Sc6TeO12 (P21212), (012) surface, from the bulk band edges
functional: ML-r2SCAN meta-GGA
ionization potential: 7.09 eV

Fm-3m AgBr(100) on P63/mmc WSe2(0001)
functional: ML-r2SCAN+rVV10 with HSE06 band edges
hole barrier from AgBr into WSe2: -0.54 eV